## Rb₃KU₂Se₆ (100) [No. 12]
ML-r²SCAN+rVV10 results
ionization potential (IP): 2.88 eV

## KCu₃S₂ (0001) [No. 164]
ML-r²SCAN+rVV10 results
ionization potential (IP): 3.16 eV

## CsNaBa₆Si₂As₂ (001) [No. 10]
ML-r2SCAN results
ionization potential (IP): 1.67 eV

## LaSbO₄ (010) [No. 65]
ML-PBEsol results
ionization potential (IP): 6.56 eV

## Sr₂Bi₂O₇ (110) [No. 74]
ML-r2SCAN results
ionization potential (IP): 5.92 eV

## K₂SO₃ (0001) [No. 164]
ML-r2SCAN results
ionization potential (IP): 3.80 eV

## SrHgO₂ (01-12) [No. 166]
ML-r²SCAN+rVV10 results
ionization potential (IP): 5.08 eV

## SrClF [P4/nmm], (001) surface
ML-r²SCAN+rVV10 results
ionization potential (IP): 8.10 eV

## Sc₂ZnO₄ (010) [No. 64]
ML-r²SCAN+rVV10 results
ionization potential (IP): 6.42 eV

## KCo2O4 [P21/m], (001) surface
ML-r²SCAN+U+rVV10 results
ionization potential (IP): 1.73 eV

## BaIn₂Se₃S (110) [No. 40]
ML-r2SCAN results
ionization potential (IP): 6.19 eV

## Ca₃SnTe₄ (021) [No. 65]
ML-r2SCAN results
ionization potential (IP): 4.64 eV